Estimates, from a fitted model

Columns: ML-estimated thermal conductivity [W/(cm K)]; ML-estimated atomic volume [Å³]; ML-estimated bulk modulus [GPa]
Ge2TeS0.05Se0.95 (R3m) | 0.0078 25.3 39.2
NiFPbBiSe3 | 0.0066 22.5 44.2
P2S5 (P63/mmc) | 0.0373 25.5 9.5
Si3N3.71O0.055Te0.165 (Fd-3m) | 0.229 10.60 223
Ta0.9108Co0.0092As | 0.078 17.36 186
BiCsZn | 0.0143 37.4 22.0
Ba7Mn0.03Co5.97S14 | 0.0127 24.0 51
Mg2Ge0.9Si0.1 | 0.0426 21.7 54
TbCuSi2 | 0.240 17.05 107
SiS1.5Se0.5 (P-3m1) | 0.0499 25.6 13.5
Pb0.9Hg0.1I2 | 0.00421 41.0 15.3
Hf1.12Sb0.9Ru0.147Rh0.833 | 0.0327 19.56 151
Cu3NbS3.24Se0.76 | 0.0292 20.6 44.6
Li5In3S7 | 0.0366 20.9 39.0
Tl2In2Ag2TeO10 | 0.0227 13.82 128
Rb3Bi2I6F3 | 0.00309 35.6 16.7
Mg0.98Eu0.02Br2 | 0.0230 27.0 21.2
Rb2LiGa2ICl8 | 0.0054 30.0 12.8
Zn0.91Be0.09Se | 0.056 22.1 68
TaAlRh | 0.108 15.27 210
YZn2Sb2 (P-3m1) | 0.083 25.0 57
Ti2BeO6 | 0.063 10.54 171
AgYSeO | 0.0173 18.02 80
Li2YAuF8 | 0.0164 12.40 57